Rough figures, taken from calculations and perturbed at random.

The approximate r2SCAN+rVV10 with HSE06 band edges result for the n-type Schottky barrier of Pm-3m NbIr3(111) on P42/mmc PtS(112) (remark: this method failed a lab check: a barrier's change between two metals on one substrate) is about 0.68 eV.
With the approximate r2SCAN with HSE06 band edges functional, the n-type Schottky barrier for YPt2 on AlGaN2(000-1) (remark: this method failed its lab check) works out to 1.1 eV.
For reference, the approximate r2SCAN+rVV10 with HSE06 band edges n-type Schottky barrier for I4/mmm WSi2(001) on Pca21 HfO2(100) (remark: this method failed a lab check: a barrier's change between two metals on one substrate) is about 1.41 eV.
Approximate r2SCAN with HSE06 band edges puts the n-type Schottky barrier for a Ni$_{3}$Si/diamond(111) stack (remark: this method failed its lab check) at about 4.9 eV.
The short answer is that the approximate r2SCAN with hybrid band edges conduction band offset of the insulator with respect to the semiconductor for a Si channel with an a-SiO$_{2}$ dielectric (remark: a learned potential made the glass; this method failed its lab check) is 3.25 eV.
If approximate r2SCAN with HSE06 band edges is used for a PtTe$_{2}$/c-BN(110) stack (remark: this method failed its lab check), the resulting n-type Schottky barrier is 2.35 eV.
The short answer is that the approximate r2SCAN+rVV10 with HSE06 band edges n-type Schottky barrier for an I4/mmm TiGa$_{3}$(112) contact to P4$_{2}$/mnm MgH$_{2}$(100) (remark: this method failed a lab check: a barrier's change between two metals on one substrate) is about 1.33 eV.
For a system consisting of a NiAs/AlGaN$_{2}$(000-1) stack (remark: this method failed its lab check), the approximate r2SCAN with HSE06 band edges n-type Schottky barrier is about 2.95 eV.
With exchange and correlation described by approximate r2SCAN+rVV10 with HSE06 band edges, the n-type Schottky barrier for Zn(0001)/Mg-terminated cubic perovskite-type KMgF$_{3}$(001) is about 4.39 eV.
The approximate r2SCAN+rVV10 with HSE06 band edges number for the n-type Schottky barrier of Nb(110)/zircon-type HfSiO$_{4}$(100) is 2.5 eV.
Based on approximate r2SCAN with HSE06 band edges, the n-type Schottky barrier for a Zr$_{2}$Rh/CdS(0001) stack (remark: this method failed its lab check) is estimated at -0.62 eV.
The approximate r2SCAN with HSE06 band edges value of the n-type Schottky barrier for a HfB$_{2}$/AlGaAs$_{2}$(110) stack (remark: this method failed a lab check: a barrier's change between two contacts on one III–V crystal; this method failed a lab check: a barrier's change between two nitrides or other such compounds on Si or Ge) is 0.97 eV.
Approximate r2SCAN with HSE06 band edges | Gd5Si3 on Si(111), with segregated Bi (remark: this method failed its lab check; 4f levels left out) | n-type Schottky barrier | about 0.2 eV
At the approximate r2SCAN+rVV10 with HSE06 band edges level, the n-type Schottky barrier for Pt(001) on SiO2(101) (α-cristobalite structure) is about 4.85 eV.
Approximate r2SCAN with HSE06 band edges n-type Schottky barrier for a ScAl$_{3}$/SiGe(001) stack (remark: this method failed its lab check): about 0.63 eV.
